Machine-learning estimates, not calculations

ML-predicted r2SCAN run on bixbyite Y2O3, interstitially diffusing Sr [+2] finished: diffusion barrier = 1.77 eV
ML-predicted r2SCAN run on zinc-blende GaP, Sb on interstitial sites in charge state +1 finished: migration barrier = 0.89 eV
ML-HSE06 run on BN in P63/mmc, +3 state of Co in interstitial configuration, hexagonal finished: migration enthalpy = 0.74 eV
ML-estimated HSE06 run on ZrO2 in P42/nmc, interstitial beryllium diffusion, tetragonal, charge +2 finished: activation energy for migration = 1.06 eV
surrogate r2SCAN run on rock-salt TiC, He(i) finished: hopping barrier for long-range diffusion = 0.97 eV
ML-r2SCAN run on HfZrO4 in Pc, mobile interstitial Ta [+3], ordered ferroelectric finished: long-range migration barrier = 2.29 eV
estimated HSE06 run on TiO2 in I41/amd, mobile interstitial Te carrying total charge +6, anatase finished: kinetic barrier to long-range diffusion = 2.4 eV
estimated r2SCAN run on GeO2, C interstitial [+2], α-quartz finished: migration barrier = 1.19 eV
estimated r2SCAN run on 4H-SiC, Cd on Si moving with a neighbouring V_Si [-3] finished: activation energy for migration = 3.2 eV
ML-estimated r2SCAN run on CdTe, Br on interstitial sites in the +1 charge state, zinc-blende finished: migration barrier = 0.59 eV
ML-predicted r2SCAN run on WSe2, As(i) in the -1 charge state, bulk 2H finished: hopping barrier for long-range diffusion = 1.11 eV
ML-predicted r2SCAN run on Sc2O3 in Ia-3, Br_i in the +3 charge state, bixbyite finished: migration barrier = 1.99 eV
surrogate r2SCAN run on NiSi2, I_Si–V_Si pair, fluorite-type finished: migration barrier = 1.76 eV